Calculated results with some random noise added

According to approximate HSE06, As on N's site next to C on N's site in wurtzite GaN (space group P63mc) has a charge-state transition level (+1/0) referenced to the VBM of 0.88 eV.
At the approximate HSE06 level, titanium substituting for hafnium neighboring fluorine substituting for oxygen in HfO4Zr (space group Pc) (modeled as an ordered alloy) shows a charge-state transition level (+1/0) referenced to the VBM of 3.31 eV.
At the approximate HSE06 level, O on S's site next to a vacancy of W in 2H-WS2 (space group P63/mmc) (remark: O_S–v_W(-3) may not be converged) shows a charge-state transition level (-2/-3) referenced to the VBM of 1.24 eV.
At the approximate HSE06 level, carbon substituting for nitrogen in c-BN shows a charge-state transition level (+1/0) referenced to the VBM of 0.57 eV.
According to approximate HSE06, copper substituting for gallium neighboring boron substituting for gallium in zincblende AsGa has a charge-state transition level (0/-1) referenced to the VBM of -0.1 eV.
According to approximate HSE06, calcium substituting for aluminum neighboring carbon substituting for aluminum in sapphire (Al2O3) has a charge-state transition level (-2/-3) referenced to the VBM of 6.01 eV.
According to approximate HSE06, Li on Al's site in wurtzite AlN (space group P63mc) has a charge-state transition level (+1/0) referenced to the VBM of 0.53 eV.
According to approximate HSE06, a vacant oxygen site in o-HfO2 (space group Pca2_1) has a charge-state transition level (0/-1) referenced to the VBM of 5.36 eV.
According to approximate HSE06, hydrogen at an interstitial site neighboring nitrogen substituting for oxygen in rutile GeO2 has a charge-state transition level (+1/0) referenced to the VBM of 0.5 eV.
According to approximate HSE06, nitrogen substituting for oxygen neighboring boron substituting for silicon in hafnon (HfO4Si) (remark: B_Si–N_O(+1) has rearranged away from the named sites) has a charge-state transition level (+3/+1) referenced to the VBM of 1.67 eV.
According to approximate HSE06, interstitial H next to interstitial H in cubic Sc2O3 (space group Ia-3) has a charge-state transition level (+2/0) referenced to the VBM of 4.12 eV.
According to approximate HSE06, S on O's site next to interstitial Ga in beta-Ga2O3 (space group C2/m) (remark: S_O–Ga_i(+7) may not be converged; S_O–Ga_i(+5) may not be converged) has a charge-state transition level (+7/+5) referenced to the VBM of -0.02 eV.
At the approximate HSE06 level, a vacant silicon site neighboring arsenic substituting for silicon in 4H-CSi (remark: As_Si–v_Si(0) can rearrange into a lower defect; As_Si–v_Si can rearrange into a lower defect) shows a charge-state transition level (0/-1) referenced to the VBM of 2.31 eV.
At the approximate HSE06 level, a vacant silicon site neighboring tin substituting for silicon in alpha-quartz O2Si (remark: Sn_Si–v_Si(-1) can rearrange into a lower defect; Sn_Si–v_Si(-2) can rearrange into a lower defect; Sn_Si–v_Si(-2) may not be converged; Sn_Si–v_Si can rearrange into a lower defect) shows a charge-state transition level (-1/-2) referenced to the VBM of 4.9 eV.
According to approximate HSE06, tin substituting for gallium neighboring lithium substituting for zinc in GaInO4Zn (space group P2/m) (modeled as an ordered alloy) has a charge-state transition level (+1/0) referenced to the VBM of 0.21 eV.
At the approximate HSE06 level, hydrogen at an interstitial site neighboring strontium substituting for zirconium in m-O2Zr (remark: the host may rearrange around Sr_Zr–H_i(+2); a lower state of Sr_Zr–H_i(+2) may be missing; the host may rearrange around Sr_Zr–H_i(+1)) shows a charge-state transition level (+2/+1) referenced to the VBM of 0.37 eV.